Read every value below as a machine-learned estimate of what the stated method would give, not as a calculation or measurement. Some random noise has been added.

The value we adopt for the ML-HSE06 binding energy of a complex of the Ru interstitial and an extra Al atom between lattice sites at nearest-neighbour separation in bixbyite Sc2O3 (remark: all defects neutral) is about 0.70 eV.
The ML-HSE06 number for the neutral-pair binding energy (positive when the pair is more stable than its separate neutral parts) of the nearest-neighbour configuration of the Nb-on-Sn substitution and substitutional Al on the Sn site in SnO2 is about 2.6 eV.
For reference, the ML-HSE06 neutral-pair binding energy (positive when the pair is more stable than its separate neutral parts) for the F_O substitutional defect adjacent to one W atom in an interstitial position in SnO (P4/nmm) is -0.8 eV.
Within ML-HSE06, the defect-pair binding energy (all species neutral, positive for attraction) for a single Li atom replacing In and the Mn-on-Zn substitution side by side in InGaZnO4 comes to about 3.3 eV.
Note on the 1NN complex of one Cl atom in an interstitial position with Mn occupying one Sn site in litharge-type SnO: binding energy (neutral pair relative to its separate neutral parts, positive if bound) with ML-HSE06 is about 2.3 eV.
The entry for a single B interstitial immediately neighbouring one B atom in an interstitial position in zinc-blende GaAs records the ML-HSE06 binding energy (neutral pair relative to its separate neutral parts, positive if bound) as 2.6 eV.
For reference, the ML-HSE06 pair binding strength (energy by which the neutral pair lies below its separate neutral constituents) for the first-neighbour pair formed by Pt occupying one Cu site and a single H interstitial in cuprite Cu2O is 1.2 eV.
For the defect binding energy (pair and separate parts all uncharged, positive means bound) for the nearest-neighbour configuration of interstitial Mn and Cl substituting for O in β-Ga2O3, the ML-HSE06 value is about -0.5 eV.
